{"formula": "LaPtNaIrO6", "sg": "P-1, No. 2", "xc": "ML-r2SCAN meta-GGA", "predicted band gap [eV]": 0.1}
{"formula": "Cs3SBr(101) surface", "sg": "P4/nmm, No. 129", "xc": "ML-r2SCAN meta-GGA", "ionization potential [eV]": 2.9}
{"formula": "gallium arsenide/Si1−xGex (x = 0.21875) heterostructure (substrate: GaAs(001))", "xc": "ML-HSE06 with spin–orbit coupling", "remark": "this method failed a lab check", "electron barrier from the first layer into the second [eV]": -0.5}
{"formula": "Y2NbRuSi2", "sg": "P-4m2", "xc": "ML-r2SCAN meta-GGA", "bulk modulus [GPa]": 112}